Surrogate-model predictions

AlP(111)A covered by ZrOS(100) by estimated r2SCAN+rVV10 → W$_{sep}$ 1.74 J/m2
cubic C(111) covered by Rh(110) by estimated r2SCAN+rVV10 (remark: this method failed a lab check: work of separation) → W$_{sep}$ 4.69 J/m2
LaZn$_{5}$(0001) covered by Y$_{2}$C(0001) by estimated r2SCAN+rVV10 → W$_{sep}$ 2.57 J/m2
Sr$_{2}$TiO$_{4}$(110) covered by Ac(100) by estimated r2SCAN+rVV10 (remark: this method failed a lab check: work of separation) → W$_{sep}$ 1.24 J/m2
P63/mmc Ti(0001) on Fd-3m Bi2Ru2O7(111) by estimated r2SCAN+rVV10 → W$_{sep}$ 6.38 J/m2
SrS(100) covered by RhSi(100) by estimated r2SCAN+rVV10 (remark: this method failed a lab check: work of separation) → W$_{sep}$ 0.79 J/m2
WS$_{2}$(0001) covered by MnPt(101) by estimated r2SCAN+rVV10 (remark: this method failed a lab check: work of separation) → W$_{sep}$ 0.78 J/m2
cubic TaN(100) covered by TmMg(110) by estimated r2SCAN+rVV10 → W$_{sep}$ 2.73 J/m2